1. scandium oxide (Sc₂O₃) in No. 167, Hᵢ center: ML-r2SCAN, against HSE06's band edges defect's deepest level, from the nearer band edge 1.86 eV
2. cadmium phosphide (CdP₂) in No. 96, Mn_P center: ML-r2SCAN, against HSE06's band edges defect's deepest level, from the nearer band edge 0.84 eV